Estimated by a model fitted to DFT

1. hexagonal WSe2(0001)/cubic Tl2PtCl6(111): surrogate r²SCAN+rVV10 work of separation (WoS) 0.3 J m-2
2. fcc Cu(110)/hexagonal Y5Ge3(10-10): surrogate r²SCAN+rVV10 work of separation (WoS) 3 J m-2
3. tetragonal WSi2(110)/tetragonal LaOF(100): surrogate r²SCAN+rVV10 (remark: this method failed a lab check: work of separation) work of separation (WoS) 1.2 J m-2
4. orthorhombic W2C(010)/tetragonal CuAlSe2(101): surrogate r²SCAN+rVV10 (remark: this method failed a lab check: work of separation) work of separation (WoS) 2.6 J m-2
5. Pm-3m MgAu(111) on I4/mmm Y2BiO2(101): surrogate r²SCAN+rVV10 work of separation (WoS) 1.3 J m-2
6. C15 YPt2(110)/L12 CuAu3(110): surrogate r²SCAN+rVV10 work of separation (WoS) 3.3 J m-2
7. Pb(001)/C49-type TiSi2(010) interface: surrogate r²SCAN+rVV10 (remark: this method has passed no lab check, and failed one on pairs that react) interfacial cleavage energy 1.3 J m-2
8. cubic SiGe(110)/orthorhombic Sb2Se3(101): surrogate r²SCAN+rVV10 work of separation (WoS) 0.9 J m-2
9. Pm-3m TbMg(100) on P63/mmc Mg(0001): surrogate r²SCAN+rVV10 work of separation (WoS) 1.6 J m-2
10. tetragonal PbClF(001)/hexagonal AgCoO2(0001): surrogate r²SCAN+rVV10 work of separation (WoS) 0.6 J m-2
11. rhombohedral Sr2NI(10-14)/tetragonal CdZnTe2(112) [zincblende (110)]: surrogate r²SCAN+rVV10 work of separation (WoS) 0.6 J m-2
12. Pm-3m LaZn(100) on R-3m RbHoS2(11-20): surrogate r²SCAN+rVV10 (remark: this method failed a lab check: work of separation) work of separation (WoS) 1.2 J m-2
13. B2 ErMg(111)/cubic CeO2(110): surrogate r²SCAN+rVV10 (remark: this method failed a lab check: work of separation) work of separation (WoS) 2.6 J m-2
14. hexagonal Nb2AlC(0001)/rhombohedral RbLuO2(10-14): surrogate r²SCAN+rVV10 (remark: this method failed a lab check: work of separation) work of separation (WoS) 1 J m-2
15. P213 CoSi(110) on Imm2 Cu2SnTe3(121): surrogate r²SCAN+rVV10 work of separation (WoS) 1.3 J m-2
16. monoclinic Pd7Se2(10-1)/tetragonal BiOCl(001): surrogate r²SCAN+rVV10 (remark: this method failed a lab check: work of separation) work of separation (WoS) 0.6 J m-2
17. rhombohedral NaInS2(10-14)/trigonal Sm2O2Se(01-11): surrogate r²SCAN+rVV10 work of separation (WoS) 0.7 J m-2
18. tetragonal Ta3B2(100)/tetragonal Ti5Si4(100): surrogate r²SCAN+rVV10 work of separation (WoS) 5.1 J m-2
19. hexagonal TiB2(10-12)/monoclinic Ga2O3(100): surrogate r²SCAN+rVV10 (remark: this method failed a lab check: work of separation) work of separation (WoS) 1.8 J m-2
20. hexagonal Pd2Ge(11-21)/cubic SrTl(111): surrogate r²SCAN+rVV10 work of separation (WoS) 1.9 J m-2
21. rutile RuO2(100)/orthorhombic Hf3AlN(010): surrogate r²SCAN+rVV10 work of separation (WoS) 5.7 J m-2
22. Chevrel-phase Mo3Te4(01-12)/orthorhombic Sc2Te3(001): surrogate r²SCAN+rVV10 (remark: this method failed a lab check: work of separation) work of separation (WoS) 0.5 J m-2
23. tetragonal NbP(101)/cubic ZrO2(111): surrogate r²SCAN+rVV10 (remark: this method failed a lab check: work of separation) work of separation (WoS) 1.3 J m-2
24. rhombohedral KPrS2(10-14)/rhombohedral KLaS2(10-14): surrogate r²SCAN+rVV10 work of separation (WoS) 1 J m-2
25. Pmmn TaNi3(010) on F-43m BP(110): surrogate r²SCAN+rVV10 (remark: this method failed a lab check: work of separation) work of separation (WoS) 3.8 J m-2
26. hexagonal Ti(0001)/hexagonal TlInS2(0001): surrogate r²SCAN+rVV10 (remark: this method failed a lab check: work of separation) work of separation (WoS) 0.9 J m-2
27. bcc Mo(100)/cubic ScPdSb(100): surrogate r²SCAN+rVV10 (remark: this method failed a lab check: work of separation) work of separation (WoS) 3.6 J m-2
28. tetragonal CuBSe2(101)/cubic SrTiO3(110): surrogate r²SCAN+rVV10 work of separation (WoS) 1 J m-2
29. R-3m PdCoO2(01-15) on I4/mcm W2B(101): surrogate r²SCAN+rVV10 work of separation (WoS) 4.3 J m-2
30. B2 YAg(111)/loellingite FeAs2(001): surrogate r²SCAN+rVV10 (remark: this method failed a lab check: work of separation) work of separation (WoS) 3 J m-2
31. Td-TaIrTe4(001)/α-SrTa2O6(101): surrogate r²SCAN+rVV10 (remark: this method failed a lab check: work of separation) work of separation (WoS) 0.4 J m-2
32. monoclinic Cu2SnS3(010)/orthorhombic Gd3NbO7(100): surrogate r²SCAN+rVV10 work of separation (WoS) 1.7 J m-2